Estimates, from a fitted model

For each compound: ML-estimated ionization energy [eV]; ML-estimated modulus of elasticity [GPa]
SrCaAlGeN = 2.68 110
TlTe$_2$ [I$\bar{4}$2d] = 4.79 28
ScI3 = 6.53 24
AlSe = 5.89 45
K$_3$As$_2$F$_9$ [P$\bar{3}$m1] = 7.50 25
InP$_{0.6}$Sb$_{0.4}$ = 5.20 70
CH$_5$N$_2$O$_3$Pb = 6.70 27
H$_5$CuI$_3$CN$_2$ = 5.32 18
AlH$_{12}$C$_3$N = 7.66 14
Ca$_6$Mn$_2$Sb$_6$O$_{19}$ = 5.28 90
CuHgC$_4$N$_4$O$_4$ = 7.41 21
Se$_{0.98}$S$_{0.02}$ = 5.85 25
SrMg$_3$Zn$_2$P$_4$ = 4.79 110
Ca3Zn12As4P6 = 4.78 100
thallium phosphide = 5.10 62
CaGeP$_2$ = 5.25 63
Rb$_2$Mg$_5$As$_4$ = 3.54 53
KBa4(BN2)3 = 2.36 61
CH$_6$NGeI$_3$ [Pm$\bar{3}$m] = 5.41 15
Li$_4$CdAs$_2$ = 4.28 67
PC$_{10}$OF$_4$ = 6.66 15
Sr$_{0.8}$Zn$_{0.2}$Te = 5.05 51
Cs$_2$BiAgBr$_{5.96}$I$_{0.04}$ [Fm$\bar{3}$m] = 6.32 23
GeH$_6$CNF$_3$ = 8.17 20
Ba$_{0.6}$Pb$_{0.4}$S [C2/m] = 4.77 57
EuCuIF = 4.36 48
Zn0.94Sn1.06N2 = 5.95 180
HfS$_{1.6}$Se$_{0.4}$ = 6.81 65
ordered Rb$_{1.5}$Na$_{1.5}$GeBr$_7$ = 6.84 15
Zn$_{1.8}$Sn$_{0.2}$N$_2$ = 5.56 180
Eu5Cd2As5F [Cmcm] = 3.53 75
MgB2S4 = 6.99 80